Neural-network predictions for real and hypothetical materials (not first-principles results).

ML-hybrid DFT (HSE06) run on TlNbBa₁₅K₆As₁₆ (Pnma) finished: predicted band gap = 1.1 eV
ML-r2SCAN with hybrid band edges run on amorphous Ta0.6La0.4O1.8N0.2 on InAlAs2 (remark: a learned potential made the glass; this method failed a lab check) finished: electron barrier = 1.3 eV